A fitted model's guesses for known or invented materials (not first-principles results)

When the interchange of one Sn atom and one Cu atom in Cu2 Sn3 (P3̄m1, No. 164) (charge: 0) is calculated with ML-r²SCAN, the energy required to interchange two atoms on nearby lattice sites is 1.24 eV.

When the interchange of one Sb atom and one Ba atom in Ba12 Ge3 Hf2 Sb7 (I4/mmm, No. 139) (charge: 0) is calculated with ML-r²SCAN, the energy required to interchange two atoms on nearby lattice sites is 3.46 eV.

We ran ML-r²SCAN on the interchange of one Ge atom and one Si atom in ordered Ge₀.₇₅Si₀.₂₅O₂ (P3₂21, No. 154) (charge: 0) and found that its energy required to interchange two atoms on nearby lattice sites is -0.02 eV.

We ran ML-r²SCAN on La and Zn on each other's sites in Ca2La3Zn4Ag6Ir (P2) (charge: 0) and found that its energy required to interchange two atoms on nearby lattice sites is 1.42 eV.

We ran ML-r²SCAN on the interchange of one Ag atom and one Si atom in Ag5 S7 Si2 (Cc, No. 9) (charge: 0) and found that its energy required to interchange two atoms on nearby lattice sites is 1.48 eV.

When the interchange of one C atom and one S atom in C1 Nb2 S2 (P3̄m1, No. 164) (charge: 0) is calculated with ML-r2SCAN+rVV10, the energy required to interchange two atoms on nearby lattice sites is 4.18 eV.

When the interchange of one P atom and one Se atom in Al1 P1 S2 Se2 (P222, No. 16) (charge: 0) is calculated with ML-r²SCAN, the energy required to interchange two atoms on nearby lattice sites is 2.89 eV.

When the interchange of one Sn atom and one Ni atom in Ni1 P1 Sn1 (P6̄2m, No. 189) (charge: 0) is calculated with ML-r²SCAN, the energy required to interchange two atoms on nearby lattice sites is 2.05 eV.

When K and Te on each other's sites in K3As2Te4 (P21/c) (charge: 0) is calculated with ML-r²SCAN, the energy required to interchange two atoms on nearby lattice sites is 1.83 eV.

When the interchange of one Be atom and one Ti atom in Be5 Si3 Ti4 (P2/m, No. 10) (charge: 0) is calculated with ML-r²SCAN, the energy required to interchange two atoms on nearby lattice sites is 2.95 eV.

We ran ML-r²SCAN on the interchange of one Cu atom and one Sm atom in Ca1 Cu1 O12 P3 Sm1 (P2/c, No. 13) (charge: 0) and found that its energy required to interchange two atoms on nearby lattice sites is 2.40 eV.

We ran ML-r²SCAN on the interchange of one Cu atom and one Ge atom in Cu2 Ge2 Sr1 (I4/mmm, No. 139) (charge: 0) and found that its energy required to interchange two atoms on nearby lattice sites is 1.01 eV.

We ran ML-r²SCAN on Nb and Ge on each other's sites in SrScNb2Ge11 (P-31m) (charge: 0) and found that its energy required to interchange two atoms on nearby lattice sites is 2.97 eV.

We ran ML-r²SCAN on the interchange of one Cu atom and one S atom in Cu3 Mn3 Ru2 S16 (P3m1, No. 156) (charge: 0) and found that its energy required to interchange two atoms on nearby lattice sites is 1.59 eV.

We ran ML-r²SCAN on the interchange of one Ag atom and one Sc atom in Ag1 Am1 Sc11 (C2/m, No. 12) (charge: 0) and found that its energy required to interchange two atoms on nearby lattice sites is 0.48 eV.

We ran ML-r2SCAN+rVV10 on the interchange of one Al atom and one La atom in Al1 C1 La1 (Cmcm, No. 63) (charge: 0) and found that its energy required to interchange two atoms on nearby lattice sites is 4.08 eV.

When the interchange of one Hf atom and one La atom in Co9 Hf1 La2 (P4/mmm, No. 123) (charge: 0) is calculated with ML-r²SCAN, the energy required to interchange two atoms on nearby lattice sites is 0.06 eV.

We ran ML-r²SCAN on C and N on each other's sites in C11H6Cl2FN (P-1) (charge: 0) and found that its energy required to interchange two atoms on nearby lattice sites is 1.24 eV.

We ran ML-r²SCAN on Mg and Zn on each other's sites in MgZn3O4 (P3m1) (charge: 0) and found that its energy required to interchange two atoms on nearby lattice sites is -0.14 eV.

When Au and Zr on each other's sites in ZrAuTl (F-43m) (charge: 0) is calculated with ML-r2SCAN+rVV10, the energy required to interchange two atoms on nearby lattice sites is 3.22 eV.

When the interchange of one Ga atom and one Fe atom in Fe1 Ga1 O8 V2 (C2/m, No. 12) (charge: 0) is calculated with ML-r2SCAN+U, the energy required to interchange two atoms on nearby lattice sites is 0.12 eV.

When the interchange of one Al atom and one Zn atom in Al1 Ir1 Rh1 Zn1 (P4mm, No. 99) (charge: 0) is calculated with ML-r²SCAN, the energy required to interchange two atoms on nearby lattice sites is 0.16 eV.

When the interchange of one W atom and one N atom in H4 N2 O3 W1 (P3₂21, No. 154) (charge: 0) is calculated with ML-r²SCAN, the energy required to interchange two atoms on nearby lattice sites is 7.39 eV.

We ran ML-r²SCAN on Ir and Si on each other's sites in Sc2CrSi3Ir2 (Amm2) (charge: 0) and found that its energy required to interchange two atoms on nearby lattice sites is 1.57 eV.

When the interchange of one Al atom and one Y atom in Al3 Te6 Y1 (C2/c, No. 15) (charge: 0) is calculated with ML-r²SCAN, the energy required to interchange two atoms on nearby lattice sites is 1.39 eV.

We ran ML-r²SCAN on the interchange of one Zn atom and one Rh atom in Mn2 Rh9 Ti2 Zn5 (P1, No. 1) (charge: 0) and found that its energy required to interchange two atoms on nearby lattice sites is 0.42 eV.

We ran ML-r²SCAN on the interchange of one Cu atom and one Rh atom in Cu1 Rh6 V1 (P4/mmm, No. 123) (charge: 0) and found that its energy required to interchange two atoms on nearby lattice sites is -0.09 eV.

When the interchange of one Ga atom and one S atom in Ga2 S1 Se2 (R3m, No. 160) (charge: 0) is calculated with ML-r2SCAN+rVV10, the energy required to interchange two atoms on nearby lattice sites is 3.59 eV.

We ran ML-r²SCAN on the interchange of one Fe atom and one Ge atom in Fe1 Ge3 Ir4 La2 Ti1 (P4mm, No. 99) (charge: 0) and found that its energy required to interchange two atoms on nearby lattice sites is 1.12 eV.

When the interchange of one Pt atom and one W atom in Pt2 W1 (Immm, No. 71) (charge: 0) is calculated with ML-r²SCAN, the energy required to interchange two atoms on nearby lattice sites is 1.50 eV.

We ran ML-r2SCAN+rVV10 on the interchange of one Ba atom and one In atom in Ba4 In2 Se5 Te2 (P4/mbm, No. 127) (charge: 0) and found that its energy required to interchange two atoms on nearby lattice sites is 3.34 eV.

When Ta and Sb on each other's sites in Zr5TaSb3 (P63/mcm) (charge: 0) is calculated with ML-r²SCAN, the energy required to interchange two atoms on nearby lattice sites is 1.67 eV.